Estimated by a model fitted to DFT

tetragonal AlGaAs$_2$ (100) [zincblende (110)]/rhombohedral CaSnF$_6$ (01-12) stack
functional: surrogate r2SCAN+rVV10
work per unit area to separate the interface into two free surfaces: 0.82 J/m^2

CsCl-type YbIn (100)/fcc copper (110) stack
functional: surrogate r2SCAN+rVV10
work per unit area to separate the interface into two free surfaces: 3.16 J/m^2

P6/mmm HfB2(0001) on P-62m CaAgAs(10-10)
functional: surrogate r2SCAN+rVV10
remark: this method failed a lab check: work of separation
work per unit area to separate the interface into two free surfaces: 3.32 J/m^2

cubic cobalt aluminide (100)/cubic Co$_2$MnSi (211) stack
functional: surrogate r2SCAN+rVV10
work per unit area to separate the interface into two free surfaces: 4.81 J/m^2

P21/m Nb2Se3(10-1) on Fm-3m Li3Sb(100)
functional: surrogate r2SCAN+rVV10
remark: this method failed a lab check: work of separation
work per unit area to separate the interface into two free surfaces: 0.77 J/m^2

hexagonal Ta$_2$GaC (0001)/cubic Laves phase NdPt$_2$ (110) stack
functional: surrogate r2SCAN+rVV10
work per unit area to separate the interface into two free surfaces: 4.23 J/m^2

body-centered tetragonal indium (001)/tetragonal Nb$_4$N$_5$ (001) stack
functional: surrogate r2SCAN+rVV10
work per unit area to separate the interface into two free surfaces: 1.05 J/m^2

Pm-3m TmTl(110) on P63/mmc Co(0001)
functional: surrogate r2SCAN+rVV10
work per unit area to separate the interface into two free surfaces: 3.02 J/m^2

cubic YIr$_2$ (100)/cubic silicon (100) stack
functional: surrogate r2SCAN+rVV10
remark: this method failed a lab check: work of separation
work per unit area to separate the interface into two free surfaces: 4.83 J/m^2

tetragonal tantalum phosphide (001)/tetragonal Ti$_4$O$_5$ (001) stack
functional: surrogate r2SCAN+rVV10
work per unit area to separate the interface into two free surfaces: 3.07 J/m^2

tetragonal V$_3$B$_2$ (100)/tetragonal Sm$_2$O$_2$Te (103) stack
functional: surrogate r2SCAN+rVV10
remark: this method failed a lab check: work of separation
work per unit area to separate the interface into two free surfaces: 2.29 J/m^2

hexagonal Hf$_5$Si$_3$ (10-10)/tetragonal zinc silicon arsenide (110) stack
functional: surrogate r2SCAN+rVV10
remark: this method failed a lab check: work of separation
work per unit area to separate the interface into two free surfaces: 2.73 J/m^2

orthorhombic ruthenium diboride (110)/WC-type molybdenum phosphide (0001) stack
functional: surrogate r2SCAN+rVV10
work per unit area to separate the interface into two free surfaces: 5.28 J/m^2

L12 HfIr$_3$ (110)/tetragonal dititanium nitride (111) stack
functional: surrogate r2SCAN+rVV10
work per unit area to separate the interface into two free surfaces: 5.79 J/m^2

P3121 IrGe4(0001) on Fd-3m Bi2Ru2O7(111)
functional: surrogate r2SCAN+rVV10
work per unit area to separate the interface into two free surfaces: 2.04 J/m^2

CuPd (110) deposited on titanium disilicide (111) (C49 type)
functional: surrogate r2SCAN+rVV10
remark: this method has passed no lab check, and failed one on pairs that react
reversible work per unit area to separate the interface into two free surfaces: 3.47 J/m^2